Machine-learning estimates, not calculations

1. P63/mmc Be(0001) on Im-3m K(110): ML-r2SCAN+rVV10 ideal work of separation (W_sep) 1.16 J m⁻²
2. cubic Co₂FeAl (111)/monoclinic Ta₂Te₃ (201̄) interface: ML-r2SCAN+rVV10 ideal work of separation (W_sep) 1.44 J m⁻²
3. P63mc MoN(10-11) on Pm-3m ZrRh3(110): ML-r2SCAN+rVV10 ideal work of separation (W_sep) 3.77 J m⁻²
4. cubic YP (100)/tetragonal CdAs₂ (100) interface: ML-r2SCAN+rVV10 (remark: this method failed a lab check: work of separation) ideal work of separation (W_sep) 0.82 J m⁻²
5. PdSi (011) (MnP structure)/AgMg (110) interface: ML-r2SCAN+rVV10 (remark: this method has passed no lab check, and failed one on pairs that react) separation work 2.25 J m⁻²
6. tetragonal Mo₂B (211)/cubic ThSe (100) interface: ML-r2SCAN+rVV10 ideal work of separation (W_sep) 2.64 J m⁻²
7. W-terminated W₂B (001) (CuAl2 structure)/W (110) interface: ML-r2SCAN+rVV10 (remark: this method has passed no lab check, and failed one on pairs that react) separation work 6.61 J m⁻²
8. cubic LaRh₂ (100)/cubic LaZn (110) interface: ML-r2SCAN+rVV10 ideal work of separation (W_sep) 2.8 J m⁻²
9. cubic ZrB₁₂ (111)/rhombohedral CaSnF₆ (011̄2) interface: ML-r2SCAN+rVV10 (remark: this method failed a lab check: work of separation) ideal work of separation (W_sep) 0.63 J m⁻²
10. P63/mmc Hf(0001) on P21/c Ca3WO6(010): ML-r2SCAN+rVV10 (remark: this method failed a lab check: work of separation) ideal work of separation (W_sep) 2.96 J m⁻²
11. CuAu(101) on BaWO4(101) (scheelite structure): ML-r2SCAN+rVV10 (remark: this method failed a lab check: a work of adhesion's change between two substrates) separation work 0.51 J m⁻²
12. Fm-3m PmPo(100) on R3m NiS(02-21): ML-r2SCAN+rVV10 ideal work of separation (W_sep) 1.56 J m⁻²